Read every value below as a machine-learned estimate of what the stated method would give, not as a calculation or measurement. Some random noise has been added.

Going by ML-estimated r2SCAN, the best-site segregation energy for an interface between CoSi2 and SiGe(110) containing the Zn_Si substitutional defect (remark: an idealized interface) should be about -0.8 eV.
The value we adopt for the ML-estimated r2SCAN bulk-to-interface segregation energy of the Rh2Ge (Co2Si type)/SiGe(001) heterointerface hosting a single Ti interstitial (remark: an idealized interface) is -1.5 eV.
Here the segregation energy (negative when the best interface site is more stable than a site inside the semiconductor) for an extra Hf atom between lattice sites at the interface between ScNiSi (relaxed from COD 1523283) and Si(111) (remark: an idealized interface) is given by ML-estimated r2SCAN as -0.7 eV.
The segregation energy (dopant energy at the best interface site minus that inside the semiconductor) for an interface between Os and Si(001) containing Zn occupying one Si site (remark: an idealized interface), according to ML-estimated r2SCAN, is about -1.6 eV.
As for the Pd_i defect at the interface between HfSi (FeB type) and SiGe(110) (remark: an idealized interface), the segregation energy (best interface site versus semiconductor bulk, negative values favour pile-up) with ML-estimated r2SCAN comes out at about -2.21 eV.
The ML-estimated r2SCAN result for the dopant segregation energy of the CoSi (FeSi type)/Si(110) heterointerface hosting interstitial W (remark: an idealized interface) is -3.70 eV.
The ML-estimated r2SCAN data give the bulk-to-interface segregation energy for the W_i defect in the interfacial region of NbCr2 (relaxed from COD 1524739)/Si(111) (remark: an idealized interface) as -2.45 eV.
For the segregation energy for interstitial Zr placed at the ZrGa-on-Si(110) interface (remark: an idealized interface), the ML-estimated r2SCAN value is -2.03 eV.
Result for a single Hf interstitial at the Si(110) face beneath a layer of TiAl (remark: an idealized interface), ML-estimated r2SCAN level, segregation energy: about -4.17 eV.
For Nb at an interstitial site where Ru meets Si(110) (remark: an idealized interface), ML-estimated r2SCAN gives the segregation energy (negative when the best interface site is more stable than a site inside the semiconductor) as about -2.7 eV.
Applied to Ga on a host lattice site at the buried interface of amorphous Al0.8Y0.2O1.5-covered Ge(001) (remark: an idealized interface; a learned potential made the glass), ML-estimated r2SCAN gives the minimum segregation energy (interface minus semiconductor interior, at the most favourable site) as -0.5 eV.
In this work, the dopant segregation energy (positive if the dopant prefers the semiconductor interior to every interface site) for S at a site normally held by Si at the interface of Y5Ge3 on Si(111) (remark: an idealized interface) at the ML-estimated r2SCAN level is -4.4 eV.
The ML-estimated r2SCAN best-site segregation energy for a substitutional Te atom sitting between the ZrGe2 film and the Si(001) surface (remark: an idealized interface) is -1.8 eV.
Within ML-estimated r2SCAN, the segregation energy (energy change on moving the dopant from inside the semiconductor to its most stable interface site) for Ni at an interstitial site at the buried interface of HfGe-covered Si(001) (remark: an idealized interface) comes to -2.86 eV.
Using ML-estimated r2SCAN, we find that the best-site segregation energy for substitutional Ga located at the Si(111)/PtGe boundary (remark: an idealized interface) is about -0.70 eV.
